Properties predicted by machine learning for real and hypothetical materials (not first-principles results)

crystal  method  remark  interfacial work of separation [J m-2]
I4/mmm In(110) on P-4m2 Ga2AsP(100) [zincblende (110)], fit 4  ML-r2SCAN+rVV10  this method failed a lab check  0.93
SnTe(100)/Cu2ZnGeSe4(001)  ML-r2SCAN+rVV10  this method failed a lab check  0.56
Ta2O5(100)/ZnO(10-10)  ML-r2SCAN+rVV10  this method failed a lab check  1.44
Pd(111)/VIr3(111)  ML-r2SCAN+rVV10  this method failed a lab check  4.87
TlInS2(0001)/GaAs(111)B, lattice match 2  ML-r2SCAN+rVV10  this method failed a lab check  0.48
I41/a BaMoO4(112) on R3m BaTiO3(11-20)  ML-r2SCAN+rVV10  this method failed a lab check  1.35
TiSi2(001) (Fddd)/Cd(10-10)  ML-r2SCAN+rVV10  this method failed a lab check  1.72
Cr2AlC(0001)/BP(110)  ML-r2SCAN+rVV10  this method failed a lab check  4.08
TaTe2(20-1)/Ir3Ge7(110)  ML-r2SCAN+rVV10  this method failed a lab check  0.90
Fm-3m Rh(110) on I-42d ZnSiAs2(101)  ML-r2SCAN+rVV10  this method failed a lab check  3.05
P63/mmc Zr2N2S(0001) on P63/mmc BSb(0001)  ML-r2SCAN+rVV10  this method failed a lab check  0.40
Sr2NI(10-14)/CuInS2(101)  ML-r2SCAN+rVV10  this method failed a lab check  0.79
P42/nmc HfO2(001) on Pca21 HfO2(100)  ML-r2SCAN+rVV10  this method failed a lab check  3.70
Ti3AlC(110)/AgGaS2(101)  ML-r2SCAN+rVV10  this method failed a lab check  3.34
Fm-3m Au(111) on P2/c ScTaO4(010)  ML-r2SCAN+rVV10  this method failed a lab check  0.67
Pnma BeAl2O4(101) on Pm-3m RuAl(110)  ML-r2SCAN+rVV10  this method failed a lab check  2.00